Surrogate-model predictions for known or invented materials (not calculations).

When amorphous Ge45S30Te25 is calculated with ML-r2SCAN+rVV10 (remark: a learned potential made the glass), the mass per unit volume is 4.5 g/cm^3. We ran ML-r²SCAN on orthorhombic SrZn4Fe3Si2Hg3 (Imm2, orthorhombic) and found that its ħω_p is 2.7 eV. When InPt on amorphous ZrO2 is calculated with ML-r²SCAN (remark: a learned potential made the glass; this method failed a lab check), the effective work function (EWF) is 4.2 eV. When HfTe2 (2L) is calculated with ML-r2SCAN+rVV10 (remark: this method failed a lab check), the work of separation W_sep is 0.31 J/m². When a (010)-oriented orthorhombic MgRuB4 surface (Pbam, orthorhombic) is calculated with ML-PBEsol, the surface energy per unit area is 2.6 J/m². We ran ML-r²SCAN on Mg8C3Si (Pm-3m) and found that its electron effective mass m* is 0.26 m_e. When the Zn–N exchange defect in monoclinic Zn7HfTaO4N5 (Cc, monoclinic) (charge: 0) is calculated with ML-r2SCAN+U, the formation energy of a pair of neighbouring anti-site defects is 5.2 eV. We ran ML-r2SCAN+rVV10 on amorphous In43Sr27Zn23Sn7 oxide (remark: a learned potential made the glass) and found that its mass per unit volume is 5.9 g/cm^3. When Ba2Ag2Te3 (C2/m) is calculated with ML-r²SCAN (remark: without LO-TO splitting), the highest Γ-point phonon frequency is 135 cm-1. We ran ML-r2SCAN+rVV10 on Pnma Co2Si(001) on Fd-3m ZnRh2O4(100) (remark: this method failed a lab check) and found that its W_sep is 3.4 J/m². When nitrogen vacancy (V_{N}) diffusion in trigonal AlHfN2 (P-3m1, trigonal) (path: the easiest) is calculated with ML-r2SCAN on a learned potential's paths, the migration barrier is 2.6 eV. We ran ML-r2SCAN+rVV10 on Zr(0001) bonded to Al-ended Ti3AlC2(0001) (remark: this method failed a lab check) and found that its W_sep is 3.5 J/m².